# Learned estimates of DFT results for real and hypothetical materials (not simulated directly)

We ran ML-r2SCAN on a-(ZrO2)0.746(Nb2O5)0.13(HfO2)0.124 (remark: a learned potential made the glass) and found that its low-frequency dielectric constant is 23.5.

When a-(Ga2O3)0.333(SiO2)0.333(ZrO2)0.333 is calculated with ML-r2SCAN (remark: a learned potential made the glass), the low-frequency dielectric constant is 11.2.

When a-(TeO2)0.51(ZrO2)0.28(HfO2)0.21 is calculated with ML-r2SCAN (remark: a learned potential made the glass), the low-frequency dielectric constant is 17.8.

We ran ML-r2SCAN on a-(Ga2O3)0.321(SnO2)0.571(In2O3)0.107 (remark: a learned potential made the glass) and found that its low-frequency dielectric constant is 13.7.

We ran ML-r2SCAN on a-(SiO2)0.67(ZnO)0.18(ZrO2)0.15 (remark: a learned potential made the glass) and found that its low-frequency dielectric constant is 6.52.

We ran ML-r2SCAN on a-(GeO2)0.45(TiO2)0.42(SiO2)0.13 (remark: a learned potential made the glass) and found that its low-frequency dielectric constant is 10.0.

When amorphous Ti33Y31Sc25Zr11 oxide is calculated with ML-r2SCAN (remark: a learned potential made the glass), the low-frequency dielectric constant is 22.8.

When a-Nb17Sb33Se50 is calculated with ML-r2SCAN (remark: a learned potential made the glass), the low-frequency dielectric constant is 25.6.